Neural-network predictions for materials that may not exist (not calculations)

According to ML-r2SCAN with HSE06 band edges, Ti3SiC2 on Ge(111) (remark: this method failed a lab check) has an n-type SBH of 0.52 eV.
According to ML-r2SCAN with HSE06 band edges, ScRh<sub>3</sub>/O-terminated diamond (001) (remark: this method failed a lab check) has an n-type SBH of 3.61 eV.
According to ML-r2SCAN with HSE06 band edges, YH2 on AlSb(001) (remark: this method failed a lab check) has an n-type SBH of 0.63 eV.
According to ML-r2SCAN with HSE06 band edges, Zr<sub>2</sub>Ag/Si (001), with In segregation (remark: this method failed a lab check) has an n-type SBH of 0.31 eV.